Values estimated by a neural network for real and hypothetical materials (not first-principles results)

Q: What does ML-r²SCAN give for Ga23O12 in P6/mmm?
A: The E_f is -1.04 eV/atom.

Task: estimate the ML-r²SCAN result for BiIn3O6 in P21/m.
Answer: E_f -1.64 eV/atom